Machine-learning estimates, not calculations

Crystal  Symmetry  System  Theory  Remark  Result
wurtzite GaN  P63mc  Be on Ga's site next to Hf on Ga's site  ML-predicted HSE06  -  complex binding energy (energy cost of separating the pair) for E<sub>F</sub> = E<sub>v</sub> + E<sub>g</sub>/2 0.59 eV
gallium phosphide (GaP)  -  magnesium-for-gallium substitution complexed with a vacancy on the phosphorus sublattice  ML-estimated HSE06  -  complex binding energy (energy cost of separating the pair) for (Mg<sub>Ga</sub>–V<sub>P</sub>)<sup>0</sup> formed from Mg<sub>Ga</sub><sup>-</sup> + V<sub>P</sub><sup>+</sup> 0.99 eV
zircon-type HfSiO<sub>4</sub>  -  magnesium-for-silicon substitution complexed with a silicon-on-hafnium antisite defect  ML-estimated HSE06  -  complex binding energy (energy cost of separating the pair) for (Mg<sub>Si</sub>–Si<sub>Hf</sub>)<sup>+</sup> formed from Mg<sub>Si</sub><sup>+</sup> + Si<sub>Hf</sub><sup>0</sup> 1.75 eV
WS2  P63/mmc  Pd migration by the interstitial mechanism, bulk 2H, charge 0  surrogate r2SCAN  -  migration barrier 0.82 eV
MoS2  P63/mmc  Nb migration by the interstitial mechanism, bulk 2H, charge +2  surrogate r2SCAN  -  migration barrier 1.6 eV
rutile SnO2  P42/mnm  N on O's site next to Si on Sn's site  ML-HSE06  shallow levels aren't counted  (2+/0) charge transition level below the CBM 1.58 eV
monoclinic ZrO<sub>2</sub>  P2<sub>1</sub>/c  barium-for-zirconium substitution complexed with the iron interstitial  ML-predicted HSE06  -  complex binding energy (energy cost of separating the pair) for E<sub>F</sub> = E<sub>v</sub> + E<sub>g</sub>/2 0.92 eV
zinc-blende BAs  -  boron-vacancy-assisted migration of boron-site zirconium, 4- charge state  surrogate r2SCAN  -  migration barrier 3.77 eV
indium phosphide (InP)  -  lithium-for-indium substitution complexed with a native phosphorus interstitial  ML-estimated HSE06  -  complex binding energy (energy cost of separating the pair) for neutral pair from neutral constituents 2.93 eV
zinc-blende SiGe  -  boron-for-germanium substitution complexed with a carbon-for-germanium substitution, an ordered alloy  surrogate HSE06  -  complex binding energy (energy cost of separating the pair) for neutral pair from neutral constituents -0.27 eV
zinc telluride (ZnTe)  -  magnesium-for-zinc substitution complexed with a phosphorus-for-tellurium substitution  ML-predicted HSE06  -  complex binding energy (energy cost of separating the pair) for neutral pair from neutral constituents 0.27 eV
cubic In<sub>2</sub>O<sub>3</sub>  -  copper interstitial complexed with the sodium interstitial  ML-predicted HSE06  -  complex binding energy (energy cost of separating the pair) for neutral pair from neutral constituents -0.12 eV